Estimates for ideal, clean interfaces

orthorhombic SrSn(001)/cubic YSb(100) interface by ML-predicted r2SCAN+rVV10 → work of separation 0.75 J m⁻²
P63/mmc Os(10-11) on Pm-3m ZrIr3(110) by ML-predicted r2SCAN+rVV10 → work of separation 5.64 J m⁻²